Machine-learning estimates, not calculations

| Compound | System | Functional | Binding energy (positive if they attract) (Ag_Hf(-1) + S_O(+6) → Ag_Hf–S_O(+5)) [eV] |
|---|---|---|---|
| m-HfO2 | S substituting for O directly beside a single Ag atom replacing Hf | ML-predicted HSE06 | 4.33 |